This document contains no calculations or measurements, only machine-learned estimates of what each named method would give. Some random noise has been added.

The surrogate r²SCAN+rVV10 number for the film-substrate work of separation (including relaxation, with the impurity remaining on the surface where it is more stable) of antifluorite-type Na2O (111) covered first with 8.7e14 F atoms per square centimetre and then with Cr (110) (remark: this method failed a lab check: a work of adhesion's change between two substrates) is about 0.1 J/m².
With the surrogate r²SCAN functional, the segregation energy (best interface site versus semiconductor bulk, negative values favour pile-up) for an interstitial C atom in the interfacial region of Cu (fcc)/Si (111) (remark: an idealized interface) works out to -1.9 eV.
In the case of one Mg atom in place of a host Si atom placed at the Ca5Ge3-on-Si (110) interface (remark: an idealized interface), the segregation energy (negative when the best interface site is more stable than a site inside the semiconductor) from surrogate r²SCAN is about -2.8 eV.
Checked the surrogate r²SCAN segregation energy (negative when the best interface site is more stable than a site inside the semiconductor) for the ZrVSi (relaxed from COD 9008332)/Si (100) interface with H at an interstitial site (remark: an idealized interface) and got -1.2 eV.
If surrogate HSE is used for the Cl–F complex (Cl_O–F_i) in theta-Al2O3, the resulting binding energy (positive if they attract) (between neutral defects) is 3.89 eV.
Note that the surrogate r²SCAN interfacial segregation energy for CaAl2 on Si (100) with an extra Mn atom between lattice sites at the interface (remark: an idealized interface) is -1.17 eV.
The work of adhesion (energy per area to part the interface into relaxed surfaces, leaving the impurity where the energy is lower) that surrogate r²SCAN assigns to an interface holding 12.5 atoms/nm² of Cl between Rh (001) and rhombohedral trifluoride-type AlF3 (10-10) (remark: not checked against measurements) is 0.2 J/m².
Density functional theory with surrogate HSE puts the binding energy of the added interstitial for the Ag_i defect bound to the dopant-decorated vacancy In3V in diamond cubic silicon (Fd-3m) (remark: all defects neutral) at 2.1 eV.
Question: For the P_Si substitutional defect at the junction of Ni3Ge and Si (100) (remark: an idealized interface), what is the segregation energy (best interface site versus semiconductor bulk, negative values favour pile-up) in surrogate r²SCAN? Answer: about -0.7 eV.
For the dopant segregation energy of a single Cr interstitial located at the SiGe (100)/Ta boundary (remark: an idealized interface), surrogate r²SCAN yields -2.43 eV.
Surrogate HSE | the Hfᵢ–C_{Ge} complex in Ge (germanium) | binding energy of the complex for neutral defects (energy cost of separating the pair) | 1.0 eV
